Estimated by a model fitted to DFT

[ML-estimated HSE06] quartz (SiO2) [P3221], Mg on Si's site next to Sc on Si's site (remark: shallow levels aren't counted): +1/0 level relative to the VBM = 0.46 eV
[ML-predicted r2SCAN] α-Al2O3, 0 state of interstitially diffusing S: kinetic barrier to long-range diffusion = 1.49 eV
[surrogate r2SCAN] C [Fd-3m], +2 state of O_int, diamond-cubic: diffusion barrier = 3.98 eV
[ML-predicted HSE06] monoclinic HfO2, Y on Hf's site next to interstitial Mn: complex binding energy for total charge +1 = 0.7 eV
[ML-HSE06] HfSiO4 [I41/amd], As on O's site next to Y on Hf's site (remark: shallow levels aren't counted): energy of the +4/+2 transition above the valence band top = 1.46 eV
[estimated r2SCAN] AlAs, -2 state of Zr substituting Al and migrating via a Al vacancy, zinc-blende: rate-limiting migration barrier = 1.96 eV
[ML-estimated HSE06] 3C-SiC, nearest-neighbour configuration of substitutional P on the Si site and a single Ag atom replacing Si (remark: shallow levels aren't counted): energy of the 0/-1 transition below the conduction band bottom = 1.14 eV
[ML-HSE06] wurtzite GaN, single Cr interstitial next to the Sc_Ga substitutional defect (remark: shallow levels aren't counted): +3/+2 charge-state transition energy above the VBM = 0.56 eV
[ML-estimated r2SCAN] zinc-blende GaP, substitutional Si on the P sublattice diffusing with a P vacancy, q = 0: energy barrier for diffusion (excluding formation) = 2.74 eV
[estimated HSE06] zinc-blende InP [F-43m], Cd on In's site next to Li on In's site: binding energy (positive if they attract) (between neutral defects) = 0.57 eV
[ML-predicted HSE06] wurtzite AlN, substitutional Ag on the Al site paired with the N interstitial at nearest-neighbour distance (remark: shallow levels aren't counted): transition level above valence band (+2/+1) = 0.63 eV
[ML-HSE06] SiGe, ordered as zinc blende (the real alloy is random), Ag on interstitial sites [0]: diffusion barrier = 0.55 eV
[ML-predicted HSE06] InGaZnO4, -2 state of S atom at an interstitial site, ordered crystalline: diffusion barrier = 1.16 eV
[ML-HSE06] 2H-MoS2 [P63/mmc], first-neighbour pair formed by substitutional N on the S site and a single K interstitial: equilibrium binding energy at the valence band's top = 0.43 eV
[estimated HSE06] m-ZrO2, Na_Zr-Ti_Zr pair (remark: shallow levels aren't counted): thermodynamic charge transition level (-1/-3) from the valence band = 1.7 eV
[ML-HSE06] TiO2 [I41/amd], Mn_i(+4), anatase: migration barrier = 1.24 eV
[ML-HSE06] wurtzite ZnO [P63mc], nearest-neighbor pair of selenium at an oxygen site and arsenic substituting for zinc (remark: shallow levels aren't counted): transition level above valence band (+2/+1) = 1.35 eV
[surrogate HSE06] ZnTe [F-43m], F on the Te site paired with a Te vacancy [+1], zinc-blende: activation energy for migration = 2.12 eV
[ML-estimated HSE06] bixbyite In2O3, O on In's site next to Sc on In's site (remark: shallow levels aren't counted): ε(+1/0) − E_V = 2.08 eV
[estimated DFT-HSE06] diamond cubic elemental silicon [Fd-3m], substitutional Ga atom complexed with the vanadium interstitial (remark: shallow levels aren't counted): (0/+) thermodynamic transition level above the valence band edge = 0.88 eV
[estimated HSE06] rutile GeO2 [P42/mnm], carbon replacing a germanium atom paired with a manganese interstitial: binding energy (Fermi level at the conduction band's bottom) = 1.82 eV
[estimated r2SCAN] TiSi2, Ag(Si) diffusing via V(Si), C54: activation energy for migration = 1.4 eV
[ML-predicted HSE06] zinc-blende GaAs, molybdenum atom occupying a gallium site next to silicon on the gallium site: binding energy evaluated at mid-gap = -0.03 eV
[estimated HSE06] h-BN [P63/mmc], Se substituting for N beside Fe replacing a B atom (remark: shallow levels aren't counted): 0/-1 level relative to the VBM = 5.33 eV
[surrogate HSE06] beta-Ga2O3 [C2/m], phosphorus replacing an oxygen atom beside carbon substituting for gallium: binding energy for E_F pinned at mid-gap = 1.59 eV
[estimated HSE06] diamond-cubic Ge [Fd-3m], Pd on Ge's site next to interstitial Li (remark: shallow levels aren't counted): ε(0/-1) − E_V = 0.4 eV
[ML-estimated r2SCAN] Si2N2O, Mn_i(0), orthorhombic: long-range migration barrier = 0.41 eV
[ML-r2SCAN] TiN, Na(N) diffusing via V(N), rock-salt: migration barrier = 3.97 eV
[ML-estimated HSE06] 2H-WSe2 [P63/mmc], As substituting for Se paired with As at a W site: binding energy of the -2 complex = -0.44 eV